Estimates for ideal, clean interfaces

formula	theory	remark	interfacial work of separation [J m⁻²]
Mg(0001)/polar orthorhombic hafnia-type HfO₂(100) stack	ML-estimated r²SCAN+rVV10	this method failed a lab check: a work of adhesion's change between two substrates	0.95
trigonal MgI₂(0001) covered by cubic Cs₂GeF₆(111)	ML-estimated r²SCAN+rVV10	-	0.17
orthorhombic YF₃(010) covered by body-centered cubic Na(100)	ML-estimated r²SCAN+rVV10	this method failed a lab check: work of separation	0.41
tetragonal SnO₂(100) covered by B2 ThTe(110)	ML-estimated r²SCAN+rVV10	this method failed a lab check: work of separation	3.2
P63/mmc Ti3SiC2(0001) on P63mc GaN(0001)A	ML-estimated r²SCAN+rVV10	this method failed a lab check: work of separation	4.61
Pm-3m RuAl(110) on Fddd TiGe2(010)	ML-estimated r²SCAN+rVV10	-	3.42
rutile-type RuO₂(100) covered by 3C-Ag(110)	ML-estimated r²SCAN+rVV10	-	1.26
B3 AlSb(110) covered by NaCl-type InTe(110)	ML-estimated r²SCAN+rVV10	this method failed a lab check: work of separation	0.91
Ba(110)/rutile-type TiO₂(100) stack	ML-estimated r²SCAN+rVV10	this method failed a lab check: a work of adhesion's change between two substrates	1.74
orthorhombic NiSi(111) covered by tetragonal HfH₂(101)	ML-estimated r²SCAN+rVV10	-	3.07
orthorhombic SrBi₂Ta₂O₉(100) covered by orthorhombic Ir₃Si₄(100)	ML-estimated r²SCAN+rVV10	this method failed a lab check: work of separation	2.25
tetragonal CdSnAs₂(100) covered by tetragonal Sr₂Nb₅O₉(001)	ML-estimated r²SCAN+rVV10	this method failed a lab check: work of separation	0.96
tetragonal Ti₅Si₄(001) covered by orthorhombic PtGe₂(010)	ML-estimated r²SCAN+rVV10	-	2.54
Sr(111)/MoC(101̄1) stack	ML-estimated r²SCAN+rVV10	this method has passed no lab check, and failed one on pairs that react	2.05
P63/mmc Mg(10-10) on P4/nmm NaMgAs(001)	ML-estimated r²SCAN+rVV10	this method failed a lab check: work of separation	0.46
orthorhombic perovskite BaPbO₃(100) covered by orthorhombic BaCeO₃(001)	ML-estimated r²SCAN+rVV10	-	2.68